Predictions of a model fitted to DFT for real and hypothetical materials.

amorphous U43La40Hf17 oxide; ML-r²SCAN (remark: a learned potential made the glass); static relative permittivity ε<sub>r</sub>: 19.2
melt-quenched amorphous Hf<sub>0.43</sub>Te<sub>0.37</sub>Ti<sub>0.14</sub>Ge<sub>0.06</sub>O<sub>2</sub>; ML-r²SCAN (remark: a learned potential made the glass); static relative permittivity ε<sub>r</sub>: 17.4
melt-quenched amorphous Se<sub>52</sub>Ge<sub>23</sub>S<sub>18</sub>Si<sub>7</sub>; ML-r²SCAN (remark: a learned potential made the glass); static relative permittivity ε<sub>r</sub>: 6.77
amorphous Ta65Sc35 oxynitride with 50% N; ML-r²SCAN (remark: a learned potential made the glass); static relative permittivity ε<sub>r</sub>: 25.7